{"formula": "La4Pt3Al", "sg": "P2, no. 3", "xc": "ML-r2SCAN", "elastic modulus [GPa]": 51}
{"formula": "C6H18Cl2N2O2Ru", "sg": "P21, no. 4", "xc": "ML-r2SCAN+rVV10", "CB1–CB2 separation [eV]": 0.00}
{"formula": "La3B2N5", "sg": "P21/c, no. 14", "xc": "ML-r2SCAN+SOC", "VB spin splitting [meV]": 0.00}
{"formula": "Sc6ZnIn5", "sg": "Cmmm, no. 65", "xc": "ML-r2SCAN", "D(E_F) [per eV per atom]": 0.511}
{"formula": "BiSn2Te4", "sg": "Fdd2, no. 43", "xc": "ML-r2SCAN+rVV10", "electronic density of states N(E_F) with SO coupling [per eV per atom]": 0.361}
{"formula": "NdFeCu3Bi4", "sg": "P-421m, no. 113", "xc": "ML-r2SCAN", "root-mean-square Fermi velocity [×10⁵ m/s]": 5.12}
{"formula": "Pd8PtZn2", "sg": "P2", "xc": "ML-r2SCAN", "imaginary part of the interband dielectric function at 1.25 eV": 40.1}
{"formula": "RbH2VO4", "sg": "Fdd2, no. 43", "case": "at a temperature of 300 K", "xc": "ML-r2SCAN", "percentage share of four-phonon interactions in the scattering of heat-conducting phonons": 30.4}
{"formula": "Ba6OSe2S3", "sg": "C2/m", "case": "at 300 K", "xc": "ML-r2SCAN+rVV10", "cutoff frequency for 50% of the phonon heat transport [cm-1]": 34.1}
{"formula": "CsRbTl2Zn2Hg2Cl16", "sg": "P-1", "xc": "ML-r2SCAN+rVV10 shifted to the HSE06 gap", "limiting efficiency of a 0.5-micrometre-thick solar cell based on the direct absorption spectrum [%]": 3.2}
{"formula": "F-43m TiPtGe(110) on Fddd Sc2S3(001)", "xc": "ML-r2SCAN+rVV10 with HSE06 band edges", "CBO (TiPtGe − Sc2S3) [eV]": 0.85}
{"formula": "Be3HgSe4", "sg": "P-43m", "case": "at 300 K", "xc": "ML-r2SCAN+rVV10", "phonon thermal diffusivity D_ph [mm²/s]": 3.78}